{"formula": "InCu2Pd", "sg": "Fm-3m", "xc": "ML-DFT-r2SCAN", "reflectance trough wavelength [nm]": 453}
{"formula": "Tm2Si8Se2S17", "sg": "P-1", "xc": "ML-DFT-r2SCAN", "polaron-renormalised hole mass [mₑ]": 3.60}
{"formula": "Ca4S3Se", "sg": "P-43m", "case": "Se self-interstitial (Se(i)), in the growth environment that most promotes this defect", "xc": "ML-r²SCAN+rVV10 with HSE06 band edges", "remark": "further charges may be stable", "charge-state 0 formation energy (EF at the VB maximum) [eV]": 1.13}
{"formula": "SnGe2Si", "sg": "I-42d", "xc": "ML-DFT-r2SCAN", "maximum thickness-shear electromechanical coupling coefficient k² [%]": 0.1}
{"formula": "AlHg2CoS4", "sg": "I-42m", "xc": "ML-DFT-HSE06", "volume [Å^3/atom]": 22.6}
{"formula": "TiZn2SiN4", "sg": "Pmn21", "xc": "ML-DFT-r2SCAN", "absolute infrared intensity of the most intense band [km/mol]": 2215}
{"formula": "PtIrNb6", "sg": "Pm-3", "xc": "ML-DFT-r2SCAN", "magnetic transition temperature from mean-field theory (MFT) [K]": 54}
{"formula": "Na5Nb5WO18", "sg": "P3", "xc": "ML-r²SCANh, of the electrons alone, at long wavelengths", "RI": 2.06}
{"formula": "Ti4TaSc2C2N5", "sg": "Imm2", "xc": "ML-DFT-r2SCAN", "volume [Å^3/atom]": 10.3}
{"formula": "RbNH2WO3", "sg": "Pnma", "xc": "ML-r²SCAN shifted to the HSE06 gap", "real part of the complex refractive index at 589 nm": 1.77}
{"formula": "PtPdRh6", "sg": "R3", "xc": "ML-DFT-r2SCAN", "ε′(633 nm)": -33.3}
{"formula": "AlPrO3", "sg": "R-3c", "xc": "ML-DFT-r2SCAN", "maximum phonon frequency [1/cm]": 779}
{"formula": "PtAl2Ni3", "sg": "P4/mmm", "xc": "ML-DFT-r2SCAN", "volume dependence of the magnetic moment, ∂ln m/∂ln V": 4.11}
{"formula": "YZnAsO", "sg": "P4/nmm", "xc": "ML-DFT-r2SCAN", "largest gap in the phonon spectrum [1/cm]": 49}
{"formula": "PdMnF6", "sg": "R-3", "xc": "ML-r²SCAN+U", "gap to the next-higher conduction band in the same spin channel [eV]": 0.08}
{"formula": "InCsK2Cl6", "sg": "Cm", "xc": "ML-r²SCAN+SOC", "spin-orbit-induced spin splitting in the conduction band [meV]": 0.1}